Predictions of a model fitted to DFT for materials that may not exist (not simulated directly)

[ML-r²SCAN+rVV10] TmY3Se3S3 [I213]: vibrational free energy F_vib at T = 600 K = -162 meV/atom
[ML-DFT-r2SCAN] Sr2TaO4Cl [Pbcm]: vibrational free energy F_vib at T = 600 K = -95 meV/atom
[ML-r²SCAN+U+rVV10] Mn5CrO12 [C2/m]: vibrational free energy F_vib at T = 600 K = -2 meV/atom
[ML-DFT-r2SCAN] Cs3Rb3Nb12N22 [Fddd]: vibrational free energy F_vib at T = 600 K = -69 meV/atom
[ML-DFT-r2SCAN] Mn3Hg11 [P63/mmc]: vibrational free energy F_vib at T = 600 K = -295 meV/atom
[ML-DFT-r2SCAN] NaRu2(V2O7)2 [P-1]: vibrational free energy F_vib at T = 600 K = -38 meV/atom
[ML-r²SCAN+U] MgInCeO4 [P4122]: vibrational free energy F_vib at T = 600 K = -63 meV/atom
[ML-DFT-r2SCAN] Yb(CN2)F [C2/m]: vibrational free energy F_vib at T = 600 K = -22 meV/atom
[ML-DFT-r2SCAN] BaMgSi [P4/nmm]: vibrational free energy F_vib at T = 600 K = -164 meV/atom
[ML-DFT-r2SCAN] Cs2Zr(NH2)6 [R-3c]: vibrational free energy F_vib at T = 600 K = 100 meV/atom
[ML-DFT-r2SCAN] MnSnF4 [P1]: vibrational free energy F_vib at T = 600 K = -131 meV/atom
[ML-DFT-r2SCAN] Cd10Ga2Se8S11 [P21/c]: vibrational free energy F_vib at T = 600 K = -181 meV/atom